Surrogate-model predictions

compound, functional, remark, work of separation [J m-2]
niobium(100) (Im-3m) on a molybdenum diselenide (0001) (P6_3/mmc) substrate, ML-r²SCAN+rVV10, this method failed a lab check: work of separation, 1.8
SrPd5(0001) (P6/mmm) on a thorium(111) (Fm-3m) substrate, ML-r²SCAN+rVV10, -, 4.3
rhodium(100) (Fm-3m) on a scandium arsenide (100) (Fm-3m) substrate, ML-r²SCAN+rVV10, -, 3.8
F-43m InP(100) on P4/nmm LaSF(001), ML-r²SCAN+rVV10, -, 0.9
nickel monoaluminide (110)/aluminum fluoride (11−20) (rhombohedral trifluoride structure) stack, ML-r²SCAN+rVV10, this method failed a lab check: a work of adhesion's change between two substrates, 0.5
C2/m NbTe2(20-1) on Fm-3m LaN(100), ML-r²SCAN+rVV10, this method failed a lab check: work of separation, 0.8
HgIn(10-14) (R-3m) on a Cu2CdSiTe4(103) (I-42m) substrate, ML-r²SCAN+rVV10, this method failed a lab check: work of separation, 0.9
bismuth(0001) (R-3m) on a zirconium dodecaboride (111) (Fm-3m) substrate, ML-r²SCAN+rVV10, -, 1.2
calcium(100) (Fm-3m) on a MgAg(111) (Pm-3m) substrate, ML-r²SCAN+rVV10, -, 1.8
Ti2GaC(0001) (P6_3/mmc) on a dititanium nitride (110) (P4_2/mnm) substrate, ML-r²SCAN+rVV10, -, 3.5
FeAl3Si2(001) (Pbcn) on an AuSn(10-10) (P6_3/mmc) substrate, ML-r²SCAN+rVV10, -, 2.2
Pm-3m LaMg(110) on R-3m ScAlCO(01-12), ML-r²SCAN+rVV10, this method failed a lab check: work of separation, 1.5
magnesium sulfide (100) (Fm-3m) on a TcP3(100) (Pnma) substrate, ML-r²SCAN+rVV10, -, 0.5
strontium(001)/Ti-terminated Ti2SC(0001) (211 MAX structure) stack, ML-r²SCAN+rVV10, "this method has passed no lab check, and failed one on pairs that react", 1.6
Ti2GaN(0001) (P6_3/mmc) on a terbium(0001) (P6_3/mmc) substrate, ML-r²SCAN+rVV10, -, 3
niobium arsenide (001) (I4_1md) on a Ca2ZnN2(110) (I4/mmm) substrate, ML-r²SCAN+rVV10, this method failed a lab check: work of separation, 3
magnesium hydride (100) (P4_2/mnm) on a magnesium telluride (10-10) (P6_3mc) substrate, ML-r²SCAN+rVV10, -, 0.4
Hf5Ge3(10-10) (P6_3/mcm) on a SrPd2(110) (Fd-3m) substrate, ML-r²SCAN+rVV10, -, 3.7
BaNb7O9(001) (P4/mmm) on a platinum digermanide (110) (Pnnm) substrate, ML-r²SCAN+rVV10, -, 1
Y2BiO2(001) (I4/mmm) on a sodium chloride (100) (Fm-3m) substrate, ML-r²SCAN+rVV10, this method failed a lab check: work of separation, 0.6
ScPt3(100) (Pm-3m) on a hafnium oxide (100) (P4_2/nmc) substrate, ML-r²SCAN+rVV10, this method failed a lab check: work of separation, 1.8
Pm-3m BaMoO3(110) on I4/mcm Ta5Ge3(110), ML-r²SCAN+rVV10, -, 2.6
Nb3Au(110) (Pm-3n) on a HfPdSn(110) (F-43m) substrate, ML-r²SCAN+rVV10, this method failed a lab check: work of separation, 3.6
cesium hexachloroplumbate(IV) (111) (Fm-3m) on a tin monoxide (001) (P4/nmm) substrate, ML-r²SCAN+rVV10, -, 0.2